Machine-learning estimates, not calculations

| formula | functional | remark | work of separation [J/m²] |
|---|---|---|---|
| I-42m NiSi3P4(102)/R-3 ZnPtF6(01-12) | ML-estimated r2SCAN+rVV10 | - | 1.3 |
| I4/mmm TiGa3(101) on P42/mnm ZnF2(101) | ML-estimated r2SCAN+rVV10 | this method failed a lab check: work of separation | 1.2 |
| Pm-3n V3Sb(100)/Fm-3m NaBr(100) | ML-estimated r2SCAN+rVV10 | this method failed a lab check: work of separation | 0.6 |
| R-3m PtTe(0001)/Pm-3m AuZn(111) | ML-estimated r2SCAN+rVV10 | - | 1.1 |
| Cmcm ZrSi2(021)/P4/mmm FePt(101) | ML-estimated r2SCAN+rVV10 | - | 3.3 |
| Fm-3m LiCl(100)/I-4 Cu2ZnSnSe4(001) | ML-estimated r2SCAN+rVV10 | - | 0.3 |
| Pnma LaInO3(100)/F-43m AlAs(110) | ML-estimated r2SCAN+rVV10 | - | 1.9 |
| Pm-3m LaCd(110)/Fm-3m DyH2(111) | ML-estimated r2SCAN+rVV10 | - | 1.4 |
| Fm-3m HoTe(100)/Pnma SrRuO3(010) | ML-estimated r2SCAN+rVV10 | - | 3.4 |
| Immm CsS(011)/P-4m2 AlGaAs2(112) [zincblende (110)] | ML-estimated r2SCAN+rVV10 | - | 0.4 |
| Fm-3m Na2Se(111)/Fm-3m K2Se(111) | ML-estimated r2SCAN+rVV10 | - | 0.3 |
| Pm-3m HoTl(111)/I4/mmm NbPd3(001) | ML-estimated r2SCAN+rVV10 | - | 3.3 |
| I4/mmm MoSi2(101)/Fm-3m TaN(100) | ML-estimated r2SCAN+rVV10 | - | 2.8 |
| F-43m BeTe(110) on Pm-3m PbTiO3(100) | ML-estimated r2SCAN+rVV10 | - | 0.7 |
| P-43m Cu3TaSe4(110)/R-3c AlF3(11-20) | ML-estimated r2SCAN+rVV10 | - | 0.4 |
| Hf(0001) on LaOBr(001) (matlockite structure) | ML-estimated r2SCAN+rVV10 | this method failed a lab check: a work of adhesion's change between two substrates | 0.6 |
| Fm-3m DyH2(111)/P6/mmm ZrB2(0001) | ML-estimated r2SCAN+rVV10 | - | 3.1 |
| Im-3m Li(110)/Fm-3m BaTe(100) | ML-estimated r2SCAN+rVV10 | this method failed a lab check: work of separation | 0.6 |
| P-3m1 Ta2C(0001)/Pm-3m ErMg(111) | ML-estimated r2SCAN+rVV10 | - | 3.4 |
| P-3m1 Ta2C(10-10) on R-3m CdCl2(0001) | ML-estimated r2SCAN+rVV10 | this method failed a lab check: work of separation | 1.8 |
| Pnma Ni3B(010)/P6/mmm AlB2(10-11) | ML-estimated r2SCAN+rVV10 | - | 4.8 |
| F-43m SiC(110)/R-3m CuRhO2(01-12) | ML-estimated r2SCAN+rVV10 | - | 3.3 |
| Zr(0001) on B-ended HfB2(0001) (aluminium diboride structure) | ML-estimated r2SCAN+rVV10 | this method has passed no lab check, and failed one on pairs that react | 7.8 |
| I41md NbAs(101)/Pm-3m TiRu(110) | ML-estimated r2SCAN+rVV10 | - | 3.6 |